Estimates, from a fitted model

Recall: the ML-estimated thermal conductivity λ of Y9Ag12Ge12C is 8.0 W/(m K).